Crystal  Symmetry  Case  Method  IP [eV]
IrCoSb6  Pccm  (010) facet, from the bulk band edges  ML-HSE06 hybrid DFT  4.75